Rough figures, taken from calculations and perturbed at random

## monoclinic HfO2, Mg_Hf-Ta_Hf complex
approximate HSE06 results
fixed-charge binding energy for Mg_Hf(-2) + Ta_Hf(0) → Mg_Hf–Ta_Hf(-2): -0.08 eV

## α-Al2O3, 1NN complex of a single C atom replacing O with substitutional Y on the Al site
approximate HSE06 results
pair binding energy at total charge -1: 0.05 eV